Estimates, from a fitted model

# ML-estimated resistivity ρ [μΩ·cm]; ML-estimated Young's modulus [GPa]
Sn4Sb3, 38.3 65
Dy<sub>8</sub>AlCr<sub>4</sub>, 222 64
Sc<sub>0.4</sub>Mn<sub>0.6</sub>, 96 123
SrY<sub>3</sub>Si (P4mm), 181 67
Li<sub>10</sub>Rh<sub>3</sub>, 13.4 39.4
Bi<sub>2</sub>Dy<sub>6</sub>Mn, 163 77
TiBi, 113 101
Er<sub>2</sub>NiSn<sub>3</sub>, 63 105
Fe<sub>0.05</sub>Co<sub>0.95</sub>P, 84 264
K<sub>0.71</sub>Li<sub>0.29</sub>, 13.3 3.54
Ga<sub>4</sub>P<sub>2</sub>Yb, 95 101
Co<sub>4</sub>Mo, 54 268
In<sub>0.92</sub>F<sub>0.08</sub>, 27.7 26.2
BaLa<sub>2</sub>Al<sub>9</sub> (P6/mmm), 52 99
CePtIn3.8Zn0.2, 42.4 95
SrCu<sub>3</sub>Mg<sub>3</sub> (Pmmn), 15.7 62